# Surrogate-model predictions for possibly hypothetical materials

According to ML-r²SCAN+U shifted to the HSE06 gap, BaLu2NiO5 (Immm) has an absorption threshold for vertical transitions at α = 10 μm⁻¹ of 5.3 eV. According to ML-r²SCAN+U shifted to the HSE06 gap, BiGa(PO4)2 (#164) has an absorption threshold for vertical transitions at α = 10 μm⁻¹ of 5.6 eV. At the ML-r²SCAN shifted to the HSE06 gap level, KGeON (#29) shows an absorption threshold for vertical transitions at α = 10 μm⁻¹ of 5.6 eV. According to ML-r²SCAN shifted to the HSE06 gap, Y3VO7 (C2221) has an absorption threshold for vertical transitions at α = 10 μm⁻¹ of 3.4 eV. At the ML-r²SCAN shifted to the HSE06 gap level, Rb3GeH7 (#70) shows an absorption threshold for vertical transitions at α = 10 μm⁻¹ of 4.7 eV. According to ML-r²SCAN+rVV10 shifted to the HSE06 gap, bismuth molybdenum oxide (BiMoO4) (#2) has an absorption threshold for vertical transitions at α = 10 μm⁻¹ of 2.5 eV. At the ML-r²SCAN shifted to the HSE06 gap level, potassium calcium americium oxide (K3Ca2AmO6) (#12) shows an absorption threshold for vertical transitions at α = 10 μm⁻¹ of 4.0 eV. According to ML-r²SCAN+rVV10 shifted to the HSE06 gap, SLi2 (#43) has an absorption threshold for vertical transitions at α = 10 μm⁻¹ of 5.6 eV. According to ML-r²SCAN shifted to the HSE06 gap, Ca2Sn (Pnma) has an absorption threshold for vertical transitions at α = 10 μm⁻¹ of 1.5 eV. At the ML-r²SCAN shifted to the HSE06 gap level, MnTl3Zn3Pd3F21 (Fmm2) shows an absorption threshold for vertical transitions at α = 10 μm⁻¹ of 2.4 eV. At the ML-r²SCAN+rVV10 shifted to the HSE06 gap level, Ce3Y2LuSc6S18 (#4) shows an absorption threshold for vertical transitions at α = 10 μm⁻¹ of 4.2 eV. At the ML-r²SCAN+U shifted to the HSE06 gap level, CdMgO2 (C2/m) shows an absorption threshold for vertical transitions at α = 10 μm⁻¹ of 4.0 eV.